Estimated by a model fitted to DFT

Calculations on Pbam Ru5Si3(110) on Pm-3m AuZn(111) with surrogate r2SCAN+rVV10 yield a work of separation per unit area of 3.07 J/m².

Calculations on P6222 TaGe2(10-11) on P-3m1 Cs2PtC2(11-20) with surrogate r2SCAN+rVV10 (remark: this method failed a lab check: work of separation) yield a work of separation per unit area of 0.86 J/m².

Calculations on AuBr(001) covered by FeNi$_3$(111) with surrogate r2SCAN+rVV10 (remark: this method failed a lab check: work of separation) yield a work of separation per unit area of 0.63 J/m².

Calculations on NdHg(111) covered by AlTi$_4$N$_3$(0001) with surrogate r2SCAN+rVV10 yield a work of separation per unit area of 2.75 J/m².

With surrogate r2SCAN+rVV10, we obtain for Pnma Ru2Si(001) on P-6m2 WC(11-20) a work of separation per unit area of 4.72 J/m².

Calculations on TiAlN$_2$(001) [rock salt (100)] covered by Pd$_7$Se$_2$(10-1) with surrogate r2SCAN+rVV10 yield a work of separation per unit area of 2.49 J/m².

Calculations on LiC(101) covered by Sb$_2$Se$_3$(100) with surrogate r2SCAN+rVV10 yield a work of separation per unit area of 0.24 J/m².

Calculations on SnTe(100) covered by V$_3$Sn(100) with surrogate r2SCAN+rVV10 (remark: this method failed a lab check: work of separation) yield a work of separation per unit area of 1.85 J/m².